Estimates, from a fitted model

For each compound: ML-estimated thermal conductivity [W m⁻¹ K⁻¹]; ML-estimated shear modulus [GPa]; ML-estimated highest optical phonon frequency [cm-1]
Bi2Cl3I6Rb3 0.236 6.9 216
NaBW2O8 2.47 32.8 1285
Rh5BPd2 [No. 140] 35.9 88 415
ScKCs2Br6 0.58 8.5 239
TlAlS3 0.92 12.3 519
Ga5Yb3O12 5.9 84 772
LaAsSe 1.84 40.0 223
palladium monochloride 5.7 11.6 324
In4Si6Mg6GeO26 3.41 73 1002
Ca2SiPd2Se8 1.13 16.4 449
CeOAsSe2 0.87 25.9 471
Y1.8Nd0.2O3 6.2 65 617
CuS2As 1.79 29.9 374
Cd0.8Sr0.2F2 1.54 30.3 391
Rh4LaP12 7.4 95 470
Ga2CuO4 6.2 70 725
CuSb2Ti 16.5 44.2 245
LiErTe2 1.50 21.7 211
Au0.42Bi2Se2.88S0.12 0.52 16.6 207
Co3Sn0.35In1.65S2 2.24 56 409
CoGa2 [No. 70] 29.7 70 290
Mn3Sr4F14 1.98 29.9 434
BN0.96O0.04 [P-6m2] 210 90 1453
CuBiOCl2 0.79 21.3 551
InP0.89Sb0.11 13.0 31.8 324
CaAg1.86P1.8Ga0.2 3.56 36.1 352
Zr2Sb4Br2O11 2.18 28.8 801
Sb0.98Co0.02 13.4 23.0 161
CrSeCl 4.48 19.0 333
Re3Y2O9 3.99 89 767
ZnTa2S6 3.50 23.6 417
In4BaSe7 0.56 16.3 243